triclinic CuCd3RbCs3O6 (P1, triclinic)
functional: ML-r2SCAN meta-GGA
bulk modulus: 35 GPa

PTeSe glass (atomic ratio P:Te:Se = 12:10:78)
functional: ML-r2SCAN+rVV10
remark: a learned potential made the glass
density ρ: 4.2 g/cc

monoclinic Ga5AuSe8 (C2, monoclinic)
functional: ML-r2SCAN+rVV10
electron effective mass m*: 0.13 mₑ

orthorhombic Y2SeS2 (Immm, orthorhombic)
functional: ML-r2SCAN+rVV10
electron effective mass m*: 0.5 mₑ